Estimated by a model fitted to DFT

Calculations on In on Sn's site next to Mn on Sn's site in rutile SnO2 with surrogate HSE06 yield a fixed-charge binding energy for In_Sn(-1) + Mn_Sn(+1) → In_Sn–Mn_Sn(0) of 0.69 eV.

With estimated HSE06, we obtain for Ge on Si's site next to Zn on Si's site in α-quartz SiO2 a Fermi-level-dependent binding energy at the valence band's top of 0.22 eV.

With estimated HSE06, we obtain for the first-neighbour pair formed by S substituting for O and K at an interstitial site in monoclinic HfO2 (P21/c) a binding energy with pair and constituents neutral of 0.38 eV.

Calculations on a Si atom occupying a Se site paired with a Ta_Zn substitution in zinc-blende ZnSe with estimated HSE06 yield a binding energy (positive if they attract) (Si_Se(-1) + Ta_Zn(+1) → Si_Se–Ta_Zn(0)) of 0.94 eV.

Calculations on the Si-on-B substitution immediately neighbouring Cl on the N sublattice in hexagonal BN with surrogate HSE06 yield a binding energy (positive if they attract) (Cl_N(0) + Si_B(-1) → Cl_N–Si_B(-1)) of 1.64 eV.

Calculations on Be on the C sublattice paired with a single P atom replacing Si at nearest-neighbour distance in 4H-SiC with ML-HSE06 yield a E_B (neutral) of 3.86 eV.

Calculations on the Ba_Si-La_Si complex in β-Si3N4 (P63/m) with ML-estimated HSE06 yield a binding energy with the Fermi level at the valence band's top of 0.78 eV.

Calculations on the Cr interstitial next to one Cu atom in an interstitial position in sphalerite ZnTe with estimated HSE06 yield a binding energy when E_F lies at the conduction band's bottom of 0.37 eV.

Calculations on Sb in place of one Zn atom beside an Al_Zn substitution in zincite (ZnO) with estimated HSE06 yield a pair binding energy (Al_Zn(+1) + Sb_Zn(+2) → Al_Zn–Sb_Zn(+3)) of -0.87 eV.

With ML-HSE06, we obtain for one Li atom in place of a host Ga atom in the first coordination shell of substitutional Y on the Ga site in wurtzite GaN a binding energy (positive if they attract) (Li_Ga(-1) + Y_Ga(0) → Li_Ga–Y_Ga(-1)) of 0.24 eV.

Calculations on a nearest-neighbor pair of interstitial Be and C at an In site in bixbyite In2O3 (Ia-3) with surrogate HSE06 yield a binding energy with the Fermi level at mid-gap of 0.8 eV.

Calculations on an empty Ga lattice site and Mo substituting for Ga on neighbouring sites in β-Ga2O3 with ML-HSE06 yield a binding energy of the neutral pair of 4.72 eV.